Estimated by a model fitted to DFT

ML-predicted r²SCAN+rVV10 run on delafossite PtCoO2(01-12) on a tetragonal tellurium dioxide (110) substrate (remark: this method failed a lab check: work of separation) finished: separation work = 0.79 J m⁻²
ML-predicted r²SCAN+rVV10 run on tetragonal ditungsten boride (001) on a cubic copper tantalum sulfide (110) substrate (remark: this method failed a lab check: work of separation) finished: separation work = 2.38 J m⁻²
ML-predicted r²SCAN+rVV10 run on hexagonal hafnium(10-10) on an orthorhombic Na2PtO2(011) substrate (remark: this method failed a lab check: work of separation) finished: separation work = 2.25 J m⁻²
ML-predicted r²SCAN+rVV10 run on gold(111)/rock salt-structured lithium fluoride (001) (remark: this method failed a lab check: a work of adhesion's change between two substrates) finished: ideal work of separation (W_sep) = 0.41 J m⁻²
ML-predicted r²SCAN+rVV10 run on Fm-3m Ag(100) on Pm-3n Nb3Pt(110) finished: separation work = 2.91 J m⁻²
ML-predicted r²SCAN+rVV10 run on Ni(111) on BaO-ended BaZrO3(001) (cubic perovskite structure) (remark: this method failed a lab check: a work of adhesion's change between two substrates) finished: ideal work of separation (W_sep) = 1.04 J m⁻²
ML-predicted r²SCAN+rVV10 run on rhombohedral Ti8C5(01-12) on a cubic Laves phase YPt2(100) substrate finished: separation work = 3.05 J m⁻²
ML-predicted r²SCAN+rVV10 run on cubic niobium-germanium(111) on a hexagonal hafnium(0001) substrate finished: separation work = 3.73 J m⁻²
ML-predicted r²SCAN+rVV10 run on monoclinic indium tantalate (010) on a rhombohedral nickel titanate (10-11) substrate finished: separation work = 1.33 J m⁻²
ML-predicted r²SCAN+rVV10 run on rutile iridium oxide (110) on a cubic potassium chloride (110) substrate (remark: this method failed a lab check: work of separation) finished: separation work = 0.86 J m⁻²
ML-predicted r²SCAN+rVV10 run on gallium(010)/fluorite-structured cadmium fluoride (111) (remark: this method failed a lab check: a work of adhesion's change between two substrates) finished: ideal work of separation (W_sep) = 0.99 J m⁻²
ML-predicted r²SCAN+rVV10 run on B2 PrMg(100) on a cubic silicon(110) substrate (remark: this method failed a lab check: work of separation) finished: separation work = 2.76 J m⁻²